Machine-learning estimates, not calculations

With ML-estimated hybrid DFT (HSE06), we obtain for the complex formed by a sulfur atom occupying a carbon lattice site and a magnesium atom occupying a silicon lattice site (S_C–Mg_Si) in 4H-SiC an association energy for neutral pair from neutral constituents (isolated defects minus complex) of 6.18 eV.

With ML-predicted hybrid DFT (HSE06), we obtain for the complex formed by a copper interstitial and a sodium atom occupying a silicon lattice site (Cuᵢ–Na_Si) in α-quartz SiO₂ an association energy for EF = Ev + Eg/2 (isolated defects minus complex) of 3.64 eV.

Calculations on the complex formed by a scandium atom occupying a boron lattice site and a phosphorus atom occupying a nitrogen lattice site (Sc_B–P_N) in zinc-blende BN with ML-estimated hybrid DFT (HSE06) yield an association energy for P_N•• + Sc_B× + h⁺ ⇌ (P_N–Sc_B)••• (isolated defects minus complex) of 0.94 eV.

With estimated hybrid DFT (HSE06), we obtain for Si on Hf's site next to interstitial Li in monoclinic HfO2 [P21/c] an association energy for Si_Hf′ + Liᵢ• ⇌ (Si_Hf–Liᵢ)× (isolated defects minus complex) of 1.08 eV.

Calculations on Li on Zr's site next to Sn on Zr's site in monoclinic ZrO2 [P21/c] with ML-hybrid DFT (HSE06) yield an association energy for neutral pair from neutral constituents (isolated defects minus complex) of 0.33 eV.

With surrogate hybrid DFT (HSE06), we obtain for the complex formed by a manganese interstitial and a carbon interstitial (Mnᵢ–Cᵢ) in Si an association energy for Cᵢ× + Mnᵢ× ⇌ (Cᵢ–Mnᵢ)× (isolated defects minus complex) of 2.25 eV.

With ML-hybrid DFT (HSE06), we obtain for the complex formed by a beryllium interstitial and a silver atom occupying a gallium lattice site (Beᵢ–Ag_Ga) in GaN an association energy for Ag_Ga′′ + Beᵢ•• ⇌ (Ag_Ga–Beᵢ)× (isolated defects minus complex) of 2.86 eV.

With estimated hybrid DFT (HSE06), we obtain for Ba on Ga's site next to Zr on Ga's site in zinc-blende GaAs [F-43m] an association energy for Ba_Ga× + Zr_Ga• ⇌ (Ba_Ga–Zr_Ga)• (isolated defects minus complex) of 0.17 eV.